Estimates for ideal, clean interfaces

{"compound": "V (110) on an Al-terminated Ti₂AlN (0001) substrate", "method": "ML-r2SCAN+rVV10", "remark": "this method has passed no lab check, and failed one on pairs that react", "reversible work per unit area to separate the interface into two free surfaces [J m⁻²]": 4}
{"compound": "Ta (110) [Im3̄m]/Pt₃Si (101̄) [C2/m]", "method": "ML-r2SCAN+rVV10", "work per unit area to separate the interface into two free surfaces [J m⁻²]": 4.44}
{"compound": "CuSe₂ (010) [Pnnm]/Ca₂Al₂O₅ (010) [Ima2]", "method": "ML-r2SCAN+rVV10", "remark": "this method failed a lab check: work of separation", "work per unit area to separate the interface into two free surfaces [J m⁻²]": 0.84}
{"compound": "Pnma SrZnO2(001) on R-3c InF3(01-12)", "method": "ML-r2SCAN+rVV10", "work per unit area to separate the interface into two free surfaces [J m⁻²]": 1.96}
{"compound": "HfN (100) [Fm3̄m]/TaTe₄ (110) [P4/mcc]", "method": "ML-r2SCAN+rVV10", "work per unit area to separate the interface into two free surfaces [J m⁻²]": 1.04}
{"compound": "Fe (110) on a LaAlO₃ (112̄0) substrate", "method": "ML-r2SCAN+rVV10", "remark": "this method failed a lab check: a work of adhesion's change between two substrates", "reversible work per unit area to separate the interface into two free surfaces [J m⁻²]": 1.51}
{"compound": "PdAs₂ (110) [Pa3̄]/Pb₃O₄ (100) [Pbam]", "method": "ML-r2SCAN+rVV10", "remark": "this method failed a lab check: work of separation", "work per unit area to separate the interface into two free surfaces [J m⁻²]": 0.85}
{"compound": "Y₂C₃ (110) [I4̄3d]/FeSn (101̄0) [P6/mmm]", "method": "ML-r2SCAN+rVV10", "work per unit area to separate the interface into two free surfaces [J m⁻²]": 1.65}
{"compound": "LaMg₃ (111) [Fm3̄m]/K (110) [Im3̄m]", "method": "ML-r2SCAN+rVV10", "work per unit area to separate the interface into two free surfaces [J m⁻²]": 0.65}
{"compound": "FePt (001) [P4/mmm]/CoGe₂ (111) [Cmce]", "method": "ML-r2SCAN+rVV10", "work per unit area to separate the interface into two free surfaces [J m⁻²]": 4}
{"compound": "Fm-3m Co2MnGe(111) on P63/mmc WB2(0001)", "method": "ML-r2SCAN+rVV10", "work per unit area to separate the interface into two free surfaces [J m⁻²]": 5.2}
{"compound": "PdTe (101̄0) [P6₃/mmc]/Ca₃WO₆ (101̄) [P2₁/c]", "method": "ML-r2SCAN+rVV10", "remark": "this method failed a lab check: work of separation", "work per unit area to separate the interface into two free surfaces [J m⁻²]": 0.6}
{"compound": "TiIr₃ (100) [Pm3̄m]/ZrIr₃ (100) [Pm3̄m]", "method": "ML-r2SCAN+rVV10", "work per unit area to separate the interface into two free surfaces [J m⁻²]": 7.53}
{"compound": "YB₁₂ (111) [Fm3̄m]/Li₂CN₂ (101) [I4/mmm]", "method": "ML-r2SCAN+rVV10", "remark": "this method failed a lab check: work of separation", "work per unit area to separate the interface into two free surfaces [J m⁻²]": 0.63}
{"compound": "K (110) [Im3̄m]/TcP₃ (100) [Pnma]", "method": "ML-r2SCAN+rVV10", "remark": "this method failed a lab check: work of separation", "work per unit area to separate the interface into two free surfaces [J m⁻²]": 1.07}
{"compound": "TmAu (100) [Pm3̄m]/Hf₃Si₂ (100) [P4/mbm]", "method": "ML-r2SCAN+rVV10", "work per unit area to separate the interface into two free surfaces [J m⁻²]": 3.51}
{"compound": "Pt₂Si (100) [I4/mmm]/RbSmO₂ (101̄1) [R3̄m]", "method": "ML-r2SCAN+rVV10", "remark": "this method failed a lab check: work of separation", "work per unit area to separate the interface into two free surfaces [J m⁻²]": 0.64}
{"compound": "CoSi (100) [P2₁3]/LiO (101̄2) [P6₃/mmc]", "method": "ML-r2SCAN+rVV10", "remark": "this method failed a lab check: work of separation", "work per unit area to separate the interface into two free surfaces [J m⁻²]": 3.19}
{"compound": "NbAs₂ (201̄) [C2/m]/Pt₂Si (112) [I4/mmm]", "method": "ML-r2SCAN+rVV10", "work per unit area to separate the interface into two free surfaces [J m⁻²]": 2.1}
{"compound": "CoGa (111) [Pm3̄m]/Au (111) [Fm3̄m]", "method": "ML-r2SCAN+rVV10", "work per unit area to separate the interface into two free surfaces [J m⁻²]": 2.88}
{"compound": "V₂AlC (0001) [P6₃/mmc]/PtSi (100) [Pnma]", "method": "ML-r2SCAN+rVV10", "work per unit area to separate the interface into two free surfaces [J m⁻²]": 4.39}
{"compound": "TaAs₂ (101̄) [C2/m]/CuInSe₂ (101) [I4̄2d]", "method": "ML-r2SCAN+rVV10", "remark": "this method failed a lab check: work of separation", "work per unit area to separate the interface into two free surfaces [J m⁻²]": 0.49}
{"compound": "Ta₂N (101̄0) [P3̄1m]/ZrO₂ (110) [Fm3̄m]", "method": "ML-r2SCAN+rVV10", "remark": "this method failed a lab check: work of separation", "work per unit area to separate the interface into two free surfaces [J m⁻²]": 2.53}
{"compound": "MnTe (0001) [P6₃/mmc]/Ba₂HfS₄ (110) [I4/mmm]", "method": "ML-r2SCAN+rVV10", "work per unit area to separate the interface into two free surfaces [J m⁻²]": 0.71}